Rough figures, taken from calculations and perturbed at random.

If you need the binding energy of the complex for neutral defects (isolated defects minus complex) for a S–Ga defect pair (S_Si–Ga_Si) in c-elemental silicon, approximate HSE06 hybrid DFT gives about 1.96 eV.
Based on approximate r2SCAN+rVV10 with HSE06 band edges, the barrier height Φ_Bn for a TaC(100) [Fm-3m] contact on LuN(100) [Fm-3m] (remark: this method failed a lab check: a barrier's change between two metals on one substrate) is estimated at -0.29 eV.
For an O–Be defect pair (O_As–Be_Ga) in zinc-blende gallium monoarsenide (F-43m) (remark: the host may rearrange around Be_Ga–O_As(-2)), the approximate r2SCAN meta-GGA E(0/2-) - E_VBM is about 1.11 eV.
For La hopping between interstitial positions in zinc-blende ZnTe (+3 charge state) (remark: The r2SCAN search in the smaller supercell gave a path whose top lies 0.3 eV above this path's highest saddle in that same cell), approximate r2SCAN meta-GGA gives the 3D migration barrier as about 0.6 eV.
The approximate r2SCAN with hybrid band edges prediction for the band offset CBM(Hf0.9Al0.1O1.95) − CBM(WSe2) of a single-layer WSe2 channel with an amorphous Hf0.9Al0.1O1.95 dielectric (remark: a learned potential made the glass; this method failed its lab check) is about 0.82 eV.
For a system consisting of a-Ti0.50(Si,Ge)0.50/Si0.5Ge0.5 interface model 9 with P_Ge in plane 5 (site 3, first shell of 3 Ge and 1 Si), the approximate HSE06+SOC energy of segregation from the bulk is about -0.44 eV.
In the approximate r2SCAN with HSE06 band edges description of the LaPd5–4H-SiC(000-1) interface (remark: this method failed its lab check), the barrier height Φ_Bp is about 1.5 eV.
